Estimated by a model fitted to DFT

compound & method & remark & interfacial work of separation [J m⁻²] \\
\hline
N-terminated tungsten carbide-type TaN (10−12)–K (110) interface & ML-estimated r2SCAN+rVV10 & this method has passed no lab check, and failed one on pairs that react & 1.32 \\
Pm-3m RuAl (100)/P-3m1 PtSe₂ (0001) interface & ML-estimated r2SCAN+rVV10 & - & 2.46 \\
I4/mcm Mo₅Ge₃ (110)/Fm-3m Ag (110) interface & ML-estimated r2SCAN+rVV10 & - & 2.38 \\
PbF₂ (110)–Cu (111) interface & ML-estimated r2SCAN+rVV10 & this method failed a lab check: a work of adhesion's change between two substrates & 0.51 \\
Pbcn Mo₂C (010)/P6₃/mmc Ru (10-11) interface & ML-estimated r2SCAN+rVV10 & - & 5.23 \\
R-3m B₆P (10-11)/P4₂/mnm MnO₂ (110) interface & ML-estimated r2SCAN+rVV10 & - & 2.59 \\
Fm-3m ScSb (100)/Fm-3m ErSb (100) interface & ML-estimated r2SCAN+rVV10 & - & 1.53 \\
P4/mmm CoPt(001) on Pm-3m TiIr3(110) & ML-estimated r2SCAN+rVV10 & - & 5.25 \\